At the ML-r2SCAN level, La3Hf3Ge2SbO14 (P321) shows an elastic constant (C12) of 96 GPa.
At the ML-r2SCAN+rVV10 level, monoclinic Si2Sn11As4PSe7 (C2/c, #15) shows an elastic constant (C12) of 27 GPa.